These calculated values have been blurred a little, so none is exact.

We report the approximate r²SCAN metastable (-/2-) thermodynamic transition level above the valence band edge for F on O's site next to La on Zr's site in ZrSiO4 (I41/amd) (remark: F_O–La_Zr(-2) has rearranged away from the named sites; the host may rearrange around F_O–La_Zr(-2)) as 4.1 eV.
Approximate HSE06 puts the metastable (+/0) thermodynamic transition level above the valence band edge for a substitutional nitrogen impurity at the oxygen site in hexagonal La2O3 (P-3m1) at about 1.69 eV.
For a system consisting of a substitutional fluorine impurity at the carbon site complexed with a substitutional gallium impurity at the silicon site in 4H-SiC (P6_3mc), the approximate r²SCAN metastable (2+/+) thermodynamic transition level above the valence band edge is 0.9 eV.
Within approximate HSE06, the metastable (+/0) thermodynamic transition level above the valence band edge for Si on Al's site next to interstitial H in zinc-blende AlAs (F-43m) comes to about 0.39 eV.
The value we adopt for the approximate r²SCAN metastable (3-/4-) thermodynamic transition level above the valence band edge of a substitutional sulfur impurity at the oxygen site complexed with a hafnium-site vacancy in monoclinic HfO2 (P2_1/c) (remark: S_O–v_Hf can rearrange into a lower defect) is 2.32 eV.
